Rough figures, taken from calculations and perturbed at random

F on O's site next to Nb on Hf's site in monoclinic HfO2 (P21/c) was studied in approximate HSE06, where its (+1/+2) level relative to the valence band maximum equals 3.16 eV.

Cl migration by the interstitial mechanism in Ga2O3 (C2/m) (β-phase, charge +1) was studied in approximate r2SCAN, where its migration barrier along [0 1 0] equals 0.24 eV.